Machine-learning estimates, not calculations

R-3m PdCoO2(0001) on P63/mmc Al5C3N(0001) | ML-estimated r2SCAN+rVV10 (remark: this method failed a lab check: work of separation) | ideal work of separation: 3.4 J/m^2